Surrogate-model predictions for possibly hypothetical materials (not first-principles results).

CsPaO3 (space group Pnma), neutral Pa vacancy, Pa-rich by ML-r2SCAN -> defect formation energy 15.5 eV
monoclinic O₁₁RaTi₅ (space group P2₁/c), neutral vacant O site (Va_{O}), O-rich regime by ML-r2SCAN -> defect formation energy 5.1 eV